Predictions of a model fitted to DFT for real and hypothetical materials:

When Cu2ZnMgRb2Se4 [Cmme] is calculated with ML-r²SCAN+rVV10 and r²SCAN, the elastic constant C12 is 21 GPa. When ZnCoN [P42/mmc] is calculated with ML-r2SCAN, the elastic constant C12 is 74 GPa. We ran ML-r2SCAN on GaZnPu3Er3B14 [Cmcm] and found that its elastic constant C12 is 55 GPa. We ran ML-r2SCAN on Fe7Al8HoLa16C8 [P4/mmm] and found that its elastic constant C12 is 35 GPa. When RhErGe [Pnma] is calculated with ML-r2SCAN, the elastic constant C12 is 80 GPa. When Mo3PdMg [Pnma] is calculated with ML-r2SCAN, the elastic constant C12 is 127 GPa. When SnAgEr [P6_3mc] is calculated with ML-r2SCAN, the elastic constant C12 is 71 GPa. When Sc2NiHgC [P4/mmm] is calculated with ML-r2SCAN, the elastic constant C12 is 57 GPa. We ran ML-r2SCAN on Si6N [P-31m] and found that its elastic constant C12 is 63 GPa. We ran ML-r²SCAN+U on V3MgO5 [P2_1/m] and found that its elastic constant C12 is 126 GPa. When AlIn2Sn4Ge2 [P21/c] is calculated with ML-r2SCAN, the elastic constant C12 is 34 GPa. When AlAg4Mg5 [P4/mmm] is calculated with ML-r2SCAN, the elastic constant C12 is 60 GPa. When ZrSn3O8 [Immm] is calculated with ML-r2SCAN, the elastic constant C12 is 60 GPa. When GaMn7HoGe7 [Pm] is calculated with ML-r2SCAN, the elastic constant C12 is 42 GPa. When Mg3Y5As8 [R-3m] is calculated with ML-r2SCAN, the elastic constant C12 is 45 GPa. We ran ML-r2SCAN on YPdNiMo2 [I-4m2] and found that its elastic constant C12 is 142 GPa. When C2H8N2O7V2Be2 [P2_1] is calculated with ML-r²SCAN+U+rVV10, the elastic constant C12 is 31 GPa. When WRhP [Pnma] is calculated with ML-r2SCAN, the elastic constant C12 is 224 GPa. We ran ML-r2SCAN on SnIr2Cu3 [P4/mmm] and found that its elastic constant C12 is 164 GPa. We ran ML-r²SCAN+rVV10 on Ge2TeS [R-3m] and found that its elastic constant C12 is 24 GPa. When PdCa3 [Cmcm] is calculated with ML-r2SCAN, the elastic constant C12 is 19 GPa. When AlBr3O9 [R-3] is calculated with ML-r²SCAN+rVV10, the elastic constant C12 is 24 GPa. We ran ML-r2SCAN on PtTi6Te2 [P-62m] and found that its elastic constant C12 is 104 GPa. When Al2Ti3Fe3 [Pmmm] is calculated with ML-r2SCAN, the elastic constant C12 is 92 GPa. When FeMgSbF [P4/nmm] is calculated with ML-r2SCAN, the elastic constant C12 is 47 GPa. When Pd2PbF8 [I-4] is calculated with ML-r2SCAN, the elastic constant C12 is 32 GPa. When Au8Ag2In2MgLi3 [P-4m2] is calculated with ML-r2SCAN, the elastic constant C12 is 68 GPa. We ran ML-r2SCAN on Ni2BO4 [I41/a] and found that its elastic constant C12 is 124 GPa. We ran ML-r2SCAN on In2Zn9Al2Hf2Y [Pmm2] and found that its elastic constant C12 is 63 GPa. We ran ML-r2SCAN on Ag2SrGeSi [I4mm] and found that its elastic constant C12 is 30 GPa. When AgGa4TaZr [P6_3mc] is calculated with ML-r2SCAN, the elastic constant C12 is 87 GPa. When Y2Te3 [R3m] is calculated with ML-r²SCAN+rVV10, the elastic constant C12 is 24 GPa.